Crystal & Space group & Method & Remark & Result \\
\hline
Lu2Sn2Se7 & C2/m & ML-DFT (r2SCAN) & - & ion-clamped dielectric constant 6.94 \\
amorphous Si$_{0.42}$Sc$_{0.4}$Ta$_{0.18}$O$_{1.75}$N$_{0.09}$ & - & ML-DFT (r2SCAN) & a learned potential made the glass & E$_{form}$ -3.10 eV per atom \\